Surrogate-model predictions

Compound; Theory; Remark; Ideal work of separation [J/m²]
Ccce AuSn4(110) on I-4 BAsO4(100); surrogate r²SCAN+rVV10; this method failed a lab check: work of separation; 0.41
P42/mnm FeGa3(101) on Fm-3m BaF2(110); surrogate r²SCAN+rVV10; -; 0.66
Fm-3m Co2MnSn(111) on Fd-3m ZnAl2S4(110); surrogate r²SCAN+rVV10; this method failed a lab check: work of separation; 1.91
hexagonal Tc(10-10)/pyroxene-type BiGaO3(001); surrogate r²SCAN+rVV10; this method failed a lab check: work of separation; 1.77
R-3m Ti5Al2C3(0001) on P-4m2 Si3Ge(112) [diamond structure (110)]; surrogate r²SCAN+rVV10; this method failed a lab check: work of separation; 3.85
P-62m Pd2Ge(10-10) on Pm-3m HoHg(111); surrogate r²SCAN+rVV10; -; 3.09
Fm-3m Ni(110) on Fd-3m CoCr2O4(110); surrogate r²SCAN+rVV10; this method failed a lab check: work of separation; 1.65
trigonal SiTe2(0001)/orthorhombic Ca3AsN(100); surrogate r²SCAN+rVV10; this method failed a lab check: work of separation; 0.87
hexagonal Sr(10-10)/fcc Pd(100); surrogate r²SCAN+rVV10; -; 3
Fm-3m ThO2(111) on R-3m RbErS2(0001); surrogate r²SCAN+rVV10; -; 0.19
P4/mbm Ta3B2(100) on Pmmn Ag3Sn(001); surrogate r²SCAN+rVV10; -; 2.56
hexagonal CrSi2(10-10)/tetragonal NiF2(110); surrogate r²SCAN+rVV10; -; 1.19
monoclinic TaSb2(001)/C49 ZrSi2(021); surrogate r²SCAN+rVV10; -; 2.64
tetragonal CuInSe2(101)/stannite Ag2ZnSnS4(103); surrogate r²SCAN+rVV10; -; 0.62
WC-type ZrTe(10-10)/cubic TmMg(100); surrogate r²SCAN+rVV10; -; 2.17
tetragonal Nb21S8(110)/fcc Al(111); surrogate r²SCAN+rVV10; -; 3.72
tetragonal Pt3Ge(211)/cubic LaRu2(111); surrogate r²SCAN+rVV10; -; 3.56
α-V3S(110)/orthorhombic Nb3B4(001); surrogate r²SCAN+rVV10; -; 4.88
monoclinic As2Te3(100)/cubic CaS(100); surrogate r²SCAN+rVV10; -; 0.27
hexagonal YGa2(10-11)/hexagonal Nb4AlC3(0001); surrogate r²SCAN+rVV10; -; 3.38
cubic CoAl(100)/monoclinic Pt3Si(11-1); surrogate r²SCAN+rVV10; -; 4.55
Au(001)/LiNbO3(11−20); surrogate r²SCAN+rVV10; this method failed a lab check: a work of adhesion's change between two substrates; 0.67
cubic GaSb(110)/stannite Cu2CdSnTe4(001); surrogate r²SCAN+rVV10; -; 0.36
rhombohedral RbSmO2(0001)/zircon-type GdVO4(100); surrogate r²SCAN+rVV10; -; 0.52
P63/mmc AlTi4N3(0001) on P-3m1 BaMg2As2(0001); surrogate r²SCAN+rVV10; this method failed a lab check: work of separation; 2.02
Pm-3m NbIr3(100) on Fm-3m Li2O(111); surrogate r²SCAN+rVV10; this method failed a lab check: work of separation; 1.29
AlB2-type YSi2(10-11)/tetragonal Zr5Te4(100); surrogate r²SCAN+rVV10; -; 1
tetragonal NiSi3P4(101)/hexagonal ZnO(11-20); surrogate r²SCAN+rVV10; -; 1.4
tetragonal Sr4As2O(001)/orthorhombic Sr2SnS4(010); surrogate r²SCAN+rVV10; -; 0.86
tetragonal Th2N2Te(101)/trigonal SrMg2Sb2(0001); surrogate r²SCAN+rVV10; -; 0.89
monoclinic Ir4Si5(001)/tetragonal Sn(100); surrogate r²SCAN+rVV10; -; 1.96
cubic PtAl(100)/bcc Nb(110); surrogate r²SCAN+rVV10; -; 3.77